Surrogate-model predictions

{"formula": "HfZrO4", "sg": "Pc", "case": "nearest-neighbor pair of a Ta atom occupying a Zr site and Mn replacing a Hf atom, an ordered alloy", "xc": "ML-HSE06", "Fermi-level-dependent binding energy at the host's own trapped hole's level [eV]": -0.26}
{"formula": "SiC", "sg": "F-43m", "case": "Au(Si) diffusing via V(Si) with charge -1, 3C", "xc": "surrogate r2SCAN", "kinetic barrier to long-range diffusion [eV]": 4.52}
{"formula": "orthorhombic NiSi", "case": "vacancy-assisted Ga on Si sites (with V_Si)", "xc": "ML-r2SCAN", "migration barrier [eV]": 1.59}
{"formula": "Ga2O3", "case": "Na_Ga–V_Ga complex [-5], β-phase", "xc": "ML-r2SCAN", "rate-limiting migration barrier [eV]": 1.93}
{"formula": "ferroelectric orthorhombic HfO2", "case": "one Cr atom in an interstitial position as a nearest neighbour of one O atom in an interstitial position", "xc": "surrogate HSE06", "binding energy (positive if they attract) (Cr_i(+3) + O_i(0) → Cr_i–O_i(+3)) [eV]": 0.33}
{"formula": "HfSiO4", "sg": "I41/amd", "case": "sulfur migration by the interstitial mechanism, zircon-type, charge 0", "xc": "ML-predicted r2SCAN", "hopping barrier for long-range diffusion [eV]": 0.59}
{"formula": "2H-MoS2", "sg": "P63/mmc", "case": "fluorine in place of one sulfur atom paired with a Nb_Mo substitution", "xc": "ML-estimated HSE06", "remark": "shallow levels aren't counted", "ε(0/-1) − E_V [eV]": 1.08}
{"formula": "SiGe, ordered as zinc blende (the real alloy is random)", "case": "Fe in interstitial configuration with charge +2", "xc": "estimated r2SCAN", "migration barrier [eV]": 0.68}
{"formula": "α-quartz SiO2", "sg": "P3221", "case": "P_Si-S_O pair", "xc": "estimated HSE06", "binding energy (Fermi level at the valence band's top) [eV]": -1.33}
{"formula": "diamond-cubic Ge", "sg": "Fd-3m", "case": "interstitial Ni and N on the Ge sublattice on neighbouring sites", "xc": "ML-estimated HSE06", "binding energy with the Fermi level at the conduction band's bottom [eV]": 0.79}
{"formula": "bixbyite In2O3", "sg": "Ia-3", "case": "Ge on In's site next to interstitial Ni", "xc": "estimated HSE06", "remark": "shallow levels aren't counted", "ε(+2/+1) referenced to the valence band edge [eV]": 1.96}
{"formula": "rutile GeO2", "sg": "P42/mnm", "case": "C_O-V_Ge pair", "xc": "ML-estimated HSE06", "remark": "shallow levels aren't counted", "-1/-2 ionization level above the VBM [eV]": 2.92}
{"formula": "zinc-blende CdTe", "sg": "F-43m", "case": "Te monovacancy next to Br occupying one Te site", "xc": "ML-HSE06", "binding energy (positive if they attract) (between neutral defects) [eV]": 0.28}
{"formula": "MgO", "sg": "Fm-3m", "case": "Ge-on-Mg substitution next to interstitial Cr", "xc": "surrogate HSE06", "energy released by the reaction Ge_Mg(-1) + Cr_i(0) → Ge_Mg–Cr_i(-1) [eV]": 1.6}
{"formula": "ZrO2", "case": "diffusing Fe interstitials with charge +2, monoclinic", "xc": "ML-r2SCAN", "diffusion barrier [eV]": 3.3}
{"formula": "α-Al2O3", "case": "As_O-Re_Al pair", "xc": "ML-estimated HSE06", "pair binding energy at total charge +3 [eV]": 0.52}